ML-r2SCAN shifted to the HSE06 gap predicts that PVO5 [Pnma, No. 62] has a lowest photon energy with direct absorption coefficient α_dir ≥ 1 μm⁻¹ of 3.38 eV.
ML-r2SCAN meta-GGA predicts that Ga3Mn3Ir2 [Pmmm, No. 47] has an elastic stiffness constant C66 of 96.9 GPa.
ML-r2SCAN shifted to the HSE06 gap gives Li2TeF6 [P-31m, No. 162] a refractive index in the long-wavelength limit of 1.66.
ML-r2SCAN+rVV10 predicts that BiCd2LiSe4 [C2, No. 5] has a hole effective mass along the c axis of 0.73 m0.
ML-r2SCAN meta-GGA gives Sc5ZnSi2Ir5OsW [Pm, No. 6] a N(E_F) of 0.349 per eV per atom.
ML-HSE06 hybrid DFT gives a (10-11) slab of ScYO3 [R-3, No. 148] (from the bulk band edges) an electron affinity (EA) of 0.21 eV.
ML-HSE06 hybrid DFT gives ScNaCa2Te4 [P2/m, No. 10] an estimated minimum vertical gap between the valence and conduction bands of 1.59 eV.
ML-r2SCAN meta-GGA gives Ni2Mg2Ho3Y [I4/mmm, No. 139] an electrical resistivity times electron mean free path (ρ·λ) for transport along the best axis of 16.9 ×10⁻¹⁶ Ω m².
ML-HSE06 with spin–orbit coupling predicts that the In0.3125Al0.3125Ga0.375N/In0.25Al0.4375Ga0.3125N heterojunction grown on GaN(0001) has an estimated bandgap of the first layer of 2.58 eV.
ML-r2SCAN meta-GGA gives CoTi10As5 [I422, No. 97] an Im ε_inter at ħω = 2 eV of 16.0.
ML-r2SCAN+U, of the electrons alone, at long wavelengths predicts that Ti4Rb3Ag2Fr3O12 [P-1, No. 2] has a real part of the refractive index of 1.83.
ML-r2SCAN+rVV10 gives GaCa2SbS5 [Pnma, No. 62] a hole effective mass along the c axis of 2.08 m0.